Estimates for ideal, clean interfaces

Q: What does ML-estimated r²SCAN+rVV10 give for cubic ThO₂(110) covered by orthorhombic InS(100)?
A: The work of separation is 0.57 J m⁻².

Task: estimate the ML-estimated r²SCAN+rVV10 result for orthorhombic Ca₃AsN(100) covered by orthorhombic Ca₃SiO(100).
Answer: work of separation 2.07 J m⁻²

Task: estimate the ML-estimated r²SCAN+rVV10 result for hexagonal Ti₅Si₃(10-11) covered by tetragonal NbIr(110).
Answer: work of separation 4.74 J m⁻²

Task: estimate the ML-estimated r²SCAN+rVV10 result for cubic CeO₂(110) covered by cubic SmRh(110) (remark: this method failed a lab check: work of separation).
Answer: work of separation 2.24 J m⁻²

Q: What does ML-estimated r²SCAN+rVV10 give for hexagonal Nb₂AlC(0001) covered by cubic LuIr₂(100)?
A: The work of separation is 5 J m⁻².

Task: estimate the ML-estimated r²SCAN+rVV10 result for orthorhombic SrZnO₂(001) covered by hexagonal PdTe(10-10) (remark: this method failed a lab check: work of separation).
Answer: work of separation 0.66 J m⁻²

Task: estimate the ML-estimated r²SCAN+rVV10 result for cubic LiZn(111) covered by orthorhombic Cu₃Al(100).
Answer: work of separation 1.76 J m⁻²

Q: What does ML-estimated r²SCAN+rVV10 give for R-3m RbHoS2(10-11) on R-3m Bi2Te3(0001)?
A: The work of separation is 0.22 J m⁻².

Task: estimate the ML-estimated r²SCAN+rVV10 result for orthorhombic Co₂Si(001) covered by hexagonal SrPd₅(0001).
Answer: work of separation 3.85 J m⁻²

Task: estimate the ML-estimated r²SCAN+rVV10 result for tetragonal CuAlSe₂(103) covered by tetragonal CuInSe₂(103).
Answer: work of separation 1.32 J m⁻²

Task: estimate the ML-estimated r²SCAN+rVV10 result for tetragonal Sr₄P₂O(001) covered by trigonal SrZn₂P₂(0001).
Answer: work of separation 1.23 J m⁻²

Q: What does ML-estimated r²SCAN+rVV10 give for Cmcm Pd3S(111) on Fm-3m ZrN(100)?
A: The work of separation is 2.77 J m⁻².

Q: What does ML-estimated r²SCAN+rVV10 give for cubic HfC(100) covered by cubic TbTe(100)?
A: The work of separation is 0.93 J m⁻².

Q: What does ML-estimated r²SCAN+rVV10 give for orthorhombic V₃B₄(001) covered by cubic Nb₃Sn(110)?
A: The work of separation is 5.11 J m⁻².

Q: What does ML-estimated r²SCAN+rVV10 give for Fddd Sc2Te3(001) on P-3m1 BaMg2Bi2(0001)?
A: The work of separation is 0.58 J m⁻².

Task: estimate the ML-estimated r²SCAN+rVV10 result for I4/mcm Cr5B3(101) on F-43m CuCl(110) (remark: this method failed a lab check: work of separation).
Answer: work of separation 2.14 J m⁻²

Q: What does ML-estimated r²SCAN+rVV10 give for Ta(110) on WSi2(110) (molybdenum disilicide structure) (remark: this method has passed no lab check, and failed one on pairs that react)?
A: The work of separation is 4.96 J m⁻².

Q: What does ML-estimated r²SCAN+rVV10 give for cubic BeS(111)A covered by orthorhombic Mo₂C(101) (remark: this method failed a lab check: work of separation)?
A: The work of separation is 2.25 J m⁻².

Task: estimate the ML-estimated r²SCAN+rVV10 result for cubic GeTe(111) covered by cubic PbSe(100).
Answer: work of separation 0.36 J m⁻²

Task: estimate the ML-estimated r²SCAN+rVV10 result for cubic PaAs(100) covered by cubic Cr₃Si(100).
Answer: work of separation 3.07 J m⁻²

Q: What does ML-estimated r²SCAN+rVV10 give for In(101) on Mg-ended MgB2(0001) (aluminium diboride structure) (remark: this method has passed no lab check, and failed one on pairs that react)?
A: The work of separation is 1.45 J m⁻².

Q: What does ML-estimated r²SCAN+rVV10 give for I41/amd YPO4(110) on I41/amd HfSiO4(110)?
A: The work of separation is 1.28 J m⁻².

Q: What does ML-estimated r²SCAN+rVV10 give for hexagonal K₃Bi(0001) covered by rhombohedral B₆As(0001)?
A: The work of separation is 1.11 J m⁻².

Q: What does ML-estimated r²SCAN+rVV10 give for rhombohedral KLaS₂(10-14) covered by tetragonal TiAlN₂(001) [rock salt (100)] (remark: this method failed a lab check: work of separation)?
A: The work of separation is 0.84 J m⁻².

Task: estimate the ML-estimated r²SCAN+rVV10 result for Pm-3m YPd3(111) on P-6m2 NbN(10-11).
Answer: work of separation 3.25 J m⁻²

Task: estimate the ML-estimated r²SCAN+rVV10 result for P63/mmc Ta4AlC3(0001) on I-42d CuAlSe2(101) (remark: this method failed a lab check: work of separation).
Answer: work of separation 2.22 J m⁻²

Q: What does ML-estimated r²SCAN+rVV10 give for P6/mmm BaAg5(10-10) on P6/mmm TaB2(10-11)?
A: The work of separation is 1.62 J m⁻².

Q: What does ML-estimated r²SCAN+rVV10 give for I4/mmm CaO2(001) on P213 OsSi(100)?
A: The work of separation is 4.99 J m⁻².

Task: estimate the ML-estimated r²SCAN+rVV10 result for cubic Ta(110) covered by tetragonal La₂BiO₂(103).
Answer: work of separation 2.22 J m⁻²

Q: What does ML-estimated r²SCAN+rVV10 give for P42/n Hf3Ge(110) on P63/mmc Nb2AlC(0001)?
A: The work of separation is 4.84 J m⁻².

Task: estimate the ML-estimated r²SCAN+rVV10 result for tetragonal Mn₂Au(001) covered by tetragonal TiAl(101).
Answer: work of separation 3.26 J m⁻²

Q: What does ML-estimated r²SCAN+rVV10 give for hexagonal SrAs(10-10) covered by hexagonal Os(0001) (remark: this method failed a lab check: work of separation)?
A: The work of separation is 2.41 J m⁻².